These calculated values have been blurred a little, so none is exact

Ca on Al's site next to Cl on O's site in α-Al2O3 in R-3c was studied in approximate DFT-HSE06 (remark: the host may rearrange around Cl_O(-1)), where its association energy for EF at the CBM (positive means attraction) equals 0.4 eV.
Within approximate DFT-HSE06, the Hf–F complex (HfGe–FO) in hexagonal GeO2 is found to have an association energy for F_O¹⁺ + Hf_Ge⁰ → (F_O–Hf_Ge)¹⁺ (positive means attraction) of 0.39 eV.
Within approximate DFT-HSE06, the Mg–Be complex (MgAl–BeAl) in wurtzite AlN is found to have an association energy for Be_Al⁰ + Mg_Al⁰ → (Be_Al–Mg_Al)⁰ (positive means attraction) of 0.1 eV.
Within approximate DFT-HSE06, the Zr–La complex (ZrHf–LaHf) in o-HfO2 in Pca21 (remark: the host may rearrange around La_Hf–Zr_Hf(+1)) is found to have an E(1+/0) - E_VBM of 0.22 eV.
Within approximate DFT-r2SCAN, Sb_i diffusion in zincblende ZnSe in F-43m (+1 charge state) is found to have a 3D migration energy barrier Em of 0.7 eV.
Within approximate DFT-HSE06, the F–Ti complex (F_i–Ti_Si) in 4H-SiC is found to have an association energy for EF at midgap (positive means attraction) of 0.66 eV.
Mo_i diffusion in garnet Y3Al5O12 in Ia-3d (+2 charge state, unpaired electrons: 2) was studied in approximate DFT-r2SCAN, where its 3D migration energy barrier Em equals 1.09 eV.
The H–P complex (H_i–P_C) in C in Fd-3m was studied in approximate DFT-HSE06 (remark: P_C–H_i(+2) is lower with its parts further apart), where its association energy for P_C¹⁺ + H_i¹⁺ → (P_C–H_i)²⁺ (positive means attraction) equals -1 eV.